# Values estimated by a neural network for possibly hypothetical materials (not calculations)

At the ML-r²SCAN+rVV10 with HSE06 band edges level, P-3m1 Ti2O(01-11) on Pnnm OsP2(010) (remark: this method failed a lab check) shows an electron Schottky barrier of 0.15 eV.

At the ML-r²SCAN+rVV10 level, CuAl₂(211) grown on GdTaO₄(11-1) (remark: this method failed a lab check) shows a separation work of 1.05 J/m².

According to ML-HSE06, SiSeCl2 (Pnna) has an estimated band gap E_g of 4.46 eV.

At the ML-HSE06 level, InW₄Se₈ (P6₃) shows an estimated band gap E_g of 0.87 eV.

According to ML-RPBE, BaCa₂GeI₂(100) (C2/m) has a Cl adsorption energy (RPBE) of -1.73 eV.

At the ML-r2SCAN level, CsNaC₂(100) (Pbcm) shows an IP of 3.74 eV.

According to ML-r2SCAN, V₃CrIn₂C₂ (P3m1) has an ω_p of 2.39 eV.

At the ML-r2SCAN level, Ba₃Se₂Al₃ (Cmcm) shows a formation energy per atom of -1.08 eV/atom.